{"formula": "Hf2In3GaPt10", "sg": "P-4m2, no. 115", "xc": "ML-r2SCAN", "lowest plasma frequency [eV]": 2.1}
{"formula": "Mg2CdV2O8", "sg": "Cmce, no. 64", "xc": "ML-r2SCAN", "predicted gap slope with log volume [eV]": 0.1}
{"formula": "LiC(011)/tantalum oxynitride (100) stack", "xc": "ML-r²SCAN+rVV10", "interface dipole [eV]": -1.7}
{"formula": "BaCaGa", "sg": "Pnma, no. 62", "xc": "ML-r2SCAN", "resistivity times mean free path [×10⁻¹⁶ Ω m²]": 33}